Estimated by a model fitted to DFT

[surrogate r2SCAN+rVV10] interface between Au (111) and Al-terminated Ti2AlN (0001) (remark: this method has passed no lab check, and failed one on pairs that react): ideal work of separation = 3.28 J m-2
[surrogate r2SCAN+rVV10] tetragonal Cu2ZnGeS4 (110) on a cubic Ar (111) substrate: ideal work of separation = 0.13 J m-2
[surrogate r2SCAN+rVV10] defect chalcopyrite ZnIn2Te4 (100) on a cubic GeTe (110) substrate: ideal work of separation = 0.32 J m-2
[surrogate r2SCAN+rVV10] Fd-3m PrMg2(110) on Fm-3m Rh(100): ideal work of separation = 4.21 J m-2
[surrogate r2SCAN+rVV10] TiAl(101) on Pd2Si(0001) (Fe2P structure) (remark: this method has passed no lab check, and failed one on pairs that react): ideal work of separation = 3.32 J m-2
[surrogate r2SCAN+rVV10] P-3m1 AgScSe2(10-12) on R-3m YOF(0001): ideal work of separation = 0.52 J m-2
[surrogate r2SCAN+rVV10] tetragonal Ni3P (101) on a cubic NaCl (110) substrate (remark: this method failed a lab check: work of separation): ideal work of separation = 0.69 J m-2
[surrogate r2SCAN+rVV10] tetragonal Nb5Se4 (100) on a hexagonal SrPd5 (10-10) substrate: ideal work of separation = 1.58 J m-2